Estimates from a network trained on simulations for possibly hypothetical materials.

ML-r2SCAN meta-GGA gives a tetragonal CaHfPt₂(100) slab [P4/mmm] a specific surface energy of 1.46 J m⁻².
ML-r2SCAN meta-GGA predicts that YIr in contact with diamond(111) has an energy per unit interface area of 2.74 J m⁻².